Within ML-r2SCAN+rVV10, Th₃SiS₄ [C2/c, monoclinic] is found to have a mean lattice thermal conductivity with one isotope of each element at 300 K by the Boltzmann equation in r2SCAN of 4.6 W/(m K).
ErMoO4Cl [C2/m] (at 300 K) was studied in ML-DFT-r2SCAN, where its isotopically pure lattice thermal conductivity equals 1.94 W/(m K).
Within ML-r2SCAN+rVV10, Cs2LiCuTe2 [Ibam] (temperature: 300) is found to have a mean lattice thermal conductivity with one isotope of each element at 300 K by the Boltzmann equation in r2SCAN of 0.98 W/(m K).
Within ML-r2SCAN+rVV10, SnCs₂I₄ [Pnma, orthorhombic] is found to have a mean lattice thermal conductivity with one isotope of each element at 300 K by the Boltzmann equation in r2SCAN of 0.240 W/(m K).
Within ML-DFT-r2SCAN, Y₃PO₇ [C222₁, orthorhombic] is found to have a mean lattice thermal conductivity with one isotope of each element at 300 K by the Boltzmann equation in r2SCAN of 3.6 W/(m K).
Hg2SnS4 [I-42m] was studied in ML-DFT-r2SCAN, where its mean lattice thermal conductivity with one isotope of each element at 300 K by the Boltzmann equation in r2SCAN equals 0.73 W/(m K).
HgCu₂GeS₄ [I4̄, tetragonal] (temperature: 300) was studied in ML-DFT-r2SCAN, where its mean lattice thermal conductivity with one isotope of each element at 300 K by the Boltzmann equation in r2SCAN equals 1.44 W/(m K).
Within ML-DFT-r2SCAN, ordered Hf₀.₆Zr₀.₄MgO₃ [Pnma, orthorhombic] is found to have a mean lattice thermal conductivity with one isotope of each element at 300 K by the Boltzmann equation in r2SCAN of 3.4 W/(m K).
ordered Mg₀.₅Zn₀.₅ZrCo₂O₆ [R3, rhombohedral] (at a temperature of 300 K) was studied in ML-r2SCAN+U, where its isotopically pure lattice thermal conductivity equals 10.2 W/(m K).
As2OSe2 [P-1] was studied in ML-r2SCAN+rVV10, where its mean lattice thermal conductivity with one isotope of each element at 300 K by the Boltzmann equation in r2SCAN equals 1.44 W/(m K).
Within ML-DFT-r2SCAN, SnZrMg₄Ba₂AsN₅ [P1̄, triclinic] (at a temperature of 300 K) is found to have an isotopically pure lattice thermal conductivity of 2.97 W/(m K).
Within ML-DFT-r2SCAN, KSrBe2(BO3)2F [P-31c] (at 300 K) is found to have an isotopically pure lattice thermal conductivity of 3.14 W/(m K).
NaPb2BiO6 [R3] (at 300 K) was studied in ML-DFT-r2SCAN, where its isotopically pure lattice thermal conductivity equals 2.50 W/(m K).
Within ML-r2SCAN+rVV10, ordered InTe₀.₅Se₁.₂₅S₁.₂₅ [P1, triclinic] (at a temperature of 300 K) is found to have an isotopically pure lattice thermal conductivity of 1.11 W/(m K).
AlNaP₂O₇ [P2₁/c, monoclinic] was studied in ML-DFT-r2SCAN, where its mean lattice thermal conductivity with one isotope of each element at 300 K by the Boltzmann equation in r2SCAN equals 3.21 W/(m K).
Pd₃Fr₂Se₄ [Fmmm, orthorhombic] (at a temperature of 300 K) was studied in ML-DFT-r2SCAN, where its isotopically pure lattice thermal conductivity equals 1.51 W/(m K).
Within ML-DFT-r2SCAN, AgMg₇CaLi₇P₈ [P1̄, triclinic] is found to have a mean lattice thermal conductivity with one isotope of each element at 300 K by the Boltzmann equation in r2SCAN of 1.84 W/(m K).
Sn₂ZnO₅ [Cc, monoclinic] (temperature: 300) was studied in ML-DFT-r2SCAN, where its mean lattice thermal conductivity with one isotope of each element at 300 K by the Boltzmann equation in r2SCAN equals 6.3 W/(m K).
Sr6TeSe5 [C2/m] (at 300 K) was studied in ML-r2SCAN+rVV10, where its isotopically pure lattice thermal conductivity equals 7.7 W/(m K).
Within ML-DFT-r2SCAN, NaAlO2 [Pna21] is found to have a mean lattice thermal conductivity with one isotope of each element at 300 K by the Boltzmann equation in r2SCAN of 9.7 W/(m K).
Zn₄Mg₂Sr₂Ba₄Sb₆O₃ [Imm2, orthorhombic] (at a temperature of 300 K) was studied in ML-r2SCAN+rVV10, where its isotopically pure lattice thermal conductivity equals 1.89 W/(m K).
Zr₅H₂Br₃N₅ [P3̄m1, trigonal] (at a temperature of 300 K) was studied in ML-DFT-r2SCAN, where its isotopically pure lattice thermal conductivity equals 10.4 W/(m K).
Within ML-r2SCAN+rVV10, CoSiTe₃ [R3̄, rhombohedral] (at a temperature of 300 K) is found to have an isotopically pure lattice thermal conductivity of 12.6 W/(m K).
Ga₂SrTe₄ [Cccm, orthorhombic] (temperature: 300) was studied in ML-r2SCAN+rVV10, where its mean lattice thermal conductivity with one isotope of each element at 300 K by the Boltzmann equation in r2SCAN equals 1.78 W/(m K).